Output of a DFT surrogate for known or invented materials (not simulated directly):

ML-r2SCAN+D4 gives RuO in R-3m a bulk modulus of 223 GPa.
ML-r2SCAN+rVV10 gives the CrAsS4 bilayer (remark: this method failed a lab check) a work of separation of 0.263 J/m².
ML-r2SCAN+rVV10 predicts that amorphous Hf41Y34Zn25 oxide (remark: a learned potential made the glass) has a Young's modulus of 123 GPa.
ML-DFT-r2SCAN gives a neutral ytterbium-site vacancy (V_Yb) in YbMn2 in P63/mmc (Yb-rich) a formation energy of 2.32 eV.
ML-r2SCAN+rVV10 gives TiCrPS4 in Pm a shear modulus of 30.4 GPa.
ML-r2SCAN+rVV10 with HSE06 band edges gives La(111) in contact with HfSiO4(100) an electron barrier of 1.87 eV.
ML-DFT-r2SCAN gives Sc2NH in P3m1 an estimated band gap of 0.00 eV.
ML-r2SCAN+rVV10 predicts that the Ga–In antisite pair in chalcopyrite In0.5Ga0.5Sb (charge: 0) has an energy to exchange two nearby atoms of 0.04 eV.
ML-r2SCAN+rVV10 gives the (110) surface of Zn2TiON2 in Cmc21 an ionization potential of 5.70 eV.
ML-DFT-r2SCAN predicts that PbDyBi3Si3O13 in P3 has a hole mass of 3.5 m_e.
ML-DFT-r2SCAN gives H2Na4Be2O5 in P42/mnm an electronic permittivity of 2.44.
ML-r2SCAN with HSE06 band edges predicts that the interface between Zr3Cu4Si2 and CdZnTe2(110) (remark: this method failed a lab check) has an electron barrier of 0.45 eV.
ML-DFT-r2SCAN gives DyPtAl in P-62m (remark: 4f levels left out) an estimated band gap of 0.00 eV.
ML-r2SCAN+rVV10 predicts that a neutral oxygen-site vacancy (V_O) in RbGa2P5O16 in Pc (O-rich) has a formation energy of 4.07 eV.
ML-r2SCAN+D4 predicts that LiSbSiO5 in C2/c (remark: without LO-TO splitting) has a highest zone-center phonon frequency of 1028 cm⁻¹.
ML-DFT-r2SCAN predicts that the interface between ScNi2 and InAlP2(001) has an interface energy of -0.26 J/m².
ML-r2SCAN+rVV10 predicts that amorphous Al52Sn48 oxynitride with 19% N (remark: a learned potential made the glass) has a density of 5.13 g/cm³.
ML-r2SCAN+rVV10 with HSE06 band edges predicts that the orthorhombic BaBr2(100)/rhombohedral Al2O3(01-12) heterointerface has a valence offset (film less substrate) of 0.83 eV.
an ML model of a dielectric-dependent hybrid with spin–orbit coupling predicts that β-AlGaO3/β-Ga2O3 on β-Al0.5Ga1.5O3(010) (remark: this method failed a lab check) has a hole barrier from the first layer into the second of 0.00 eV.
ML-DFT-HSE06 predicts that AgNbO3 (silver niobate) in P2/c has an estimated band gap of 3.39 eV.
ML-DFT-r2SCAN predicts that Ag at infinite dilution in bcc molybdenum has a heat of solution from its element of 1.98 eV.
ML-r2SCAN+rVV10 gives tetragonal TiAl3(112)/cubic BaSnO3(110) (remark: this method failed a lab check) a work of separation of 2.42 J/m².
ML-DFT-r2SCAN predicts that Co14NiPd in Amm2 has a formation energy of 0.04 eV per atom.
ML-r2SCAN+rVV10 with HSE06 band edges gives Na(110) in contact with LaGaO3(010) an electron barrier of 2.03 eV.